Pd(111) on B-ended HfB2(0001) (aluminium diboride structure)
functional: ML-r2SCAN+rVV10
remark: this method failed a lab check
interfacial cleavage energy: 4.65 J/m^2

BiAlP2 in P-4m2, P vacancy
functional: ML-HSE06 hybrid DFT
remark: further charges may be stable
charge-state transition level (0/-1) referenced to the VBM: 0.61 eV

Cs₂Rb₂TiO₄ in No. 2, vacant O site (Va_O)
functional: ML-DD-RSH-CAM
remark: further charges may be stable
charge-state transition level (+1/0) referenced to the VBM: 4.61 eV

Y5Sn3 on α-Ga2O3(11-20)
functional: ML-r2SCAN with HSE06 band edges
remark: this method failed a lab check
n-type Schottky barrier: 0.36 eV

CsEu₁₄ZnPH₂₈Br₈ in No. 14, (1 1 2) surface plane
functional: ML-r2SCAN meta-GGA
surface formation energy: 0.42 J/m^2

MgFeNi₄As₄ in No. 216, (2 1 0) surface plane
functional: ML-r2SCAN meta-GGA
electron work function: 4.59 eV

W₂₈Mo₃N₄₈ in No. 157, (101̄0) surface plane
functional: ML-RPBE
RPBE adsorption energy of COOH: -1.56 eV

La₄Hf₆Ta₄Si₉ in No. 193, (101̄1) surface plane
functional: ML-r2SCAN meta-GGA
electron work function: 3.37 eV

CoSi₂(110) contact to WSSe monolayer (Se side down)
functional: ML-r2SCAN+rVV10
work per unit area to rigidly separate the interface: 0.45 J/m^2

KAuS₂ in No. 4
functional: ML-r2SCAN meta-GGA
Tr(κL)/3 of the isotopically pure material at room temperature (BTE, r2SCAN functional): 1.71 W/(m·K)

Cu₂BeSnSe₄ in No. 121, vacant Se site (Va_Se), at the chemical potential limit most favorable to the defect
functional: ML-r2SCAN with HSE06 band edges
remark: further charges may be stable
formation energy (EF = Eg/2): 1.23 eV

Pm-3m TmAu(110) on P63/m Si3N4(10-10)
functional: ML-r2SCAN+rVV10 with HSE06 band edges
remark: this method failed a lab check; 4f levels left out
n-type Schottky barrier: 3.30 eV

Cu₂ZnGeS₄(001) on a ScAlN₂(110) [wurtzite (10-10)] substrate
functional: ML-r2SCAN+rVV10 with HSE06 band edges
valence band offset of Cu₂ZnGeS₄ with respect to ScAlN₂: 0.66 eV

FeCr₂GaO₆ in No. 146
functional: ML-r2SCANh
predicted band gap: 2.78 eV

Ba3Al2P4 in C2/c
functional: ML-r2SCANh
static dielectric constant ε0: 17.2

Ba₃Nb₂O₈ in No. 12, (1 0 0) surface plane
functional: ML-r2SCAN meta-GGA
ionization potential: 5.20 eV